Calculated results with some random noise added

Formula, Space group, Case, Method, Binding energy E_b for Fermi energy at the conduction band edge (> 0 is attractive) [eV]
monoclinic ZrO2, P21/c, Sc on Zr's site next to Sc on Zr's site, approximate HSE06 hybrid DFT, -0.07